Estimated by a model fitted to DFT

Within ML-r²SCAN+rVV10, Pm-3m YZn(110)/Pnma SrCO3(101) (remark: this method failed a lab check: work of separation) is found to have an interface separation energy of 1 J/m².

Within ML-r²SCAN+rVV10, Cmce Bi2TeO6(010)/Fm-3m CaO(100) is found to have an interface separation energy of 1.06 J/m².

Within ML-r²SCAN+rVV10, P4/mbm Mo3B2(110)/R-3m KErTe2(10-14) (remark: this method failed a lab check: work of separation) is found to have an interface separation energy of 1.78 J/m².

Within ML-r²SCAN+rVV10, P2_1/m ZrS3(001)/C2/c LuNbO4(010) is found to have an interface separation energy of 0.31 J/m².

Within ML-r²SCAN+rVV10, P4/mbm YB4(100) on Pbcn V2C(010) is found to have an interface separation energy of 3.19 J/m².

Within ML-r²SCAN+rVV10, Immm V3B4(001)/C2/m SrBi2O4(100) (remark: this method failed a lab check: work of separation) is found to have an interface separation energy of 1.53 J/m².

Within ML-r²SCAN+rVV10, Pm-3m HoRh(110)/R-3m PtCoO2(0001) is found to have an interface separation energy of 5.25 J/m².

P6/mmm ScB2(11-20) on P42/mnm ZnF2(101) was studied in ML-r²SCAN+rVV10 (remark: this method failed a lab check: work of separation), where its interface separation energy equals 2.23 J/m².